Surrogate-model predictions

ML-estimated DFT (r2SCAN) predicts that cobalt interstitial migration in zircon-type hafnium orthosilicate (doubly positive) has a migration barrier of 0.6 eV. ML-hybrid DFT (HSE06) gives nitrogen interstitial migration in zinc-blende cadmium(II) telluride (net charge 0) a migration barrier of 0.93 eV.